* monoclinic AuNaS (space group No. 12): ML-HSE predicted electronic band gap 2.42 eV
* ScTi3Pt4 (space group Cmmm): ML-HSE predicted electronic band gap 0.00 eV
* FrBaO2 (space group P21): ML-HSE predicted electronic band gap 3.13 eV
* Rb3Ba3LiO12 (space group C2): ML-HSE predicted electronic band gap 3.76 eV
* monoclinic GeTe6Y2Zr (space group No. 12): ML-HSE predicted electronic band gap 0.98 eV
* tetragonal AuCPr2Rh (space group No. 123): ML-HSE (remark: 4f levels left out) predicted electronic band gap 0.00 eV
* monoclinic Cu9FHO9 (space group No. 8): ML-HSE06+D3 predicted electronic band gap 2.77 eV
* monoclinic Ca2O6RhY (space group No. 14): ML-HSE predicted electronic band gap 1.02 eV
* orthorhombic B2C2O2Y (space group No. 38): ML-HSE predicted electronic band gap 0.47 eV
* monoclinic As4Mg3U (space group No. 13): ML-HSE predicted electronic band gap 1.01 eV
* orthorhombic C4FeO4Tl2 (space group No. 70): ML-GW (G₀W₀@r2SCAN) predicted electronic band gap 3.78 eV
* rhombohedral BaSc2Si2Te8 (space group No. 148): ML-HSE predicted electronic band gap 1.51 eV
* Ba2Ru2P2N (space group C2/m): ML-HSE predicted electronic band gap 0.00 eV
* monoclinic Al2SbTe3Tl3 (space group No. 5): ML-HSE06+D3 predicted electronic band gap 1.18 eV
* MgSO3 (space group P21/c): ML-HSE predicted electronic band gap 6.54 eV
* triclinic Cs2O4PRb (space group No. 2): an ML model of an optimally tuned hybrid with spin-orbit coupling predicted electronic band gap 7.47 eV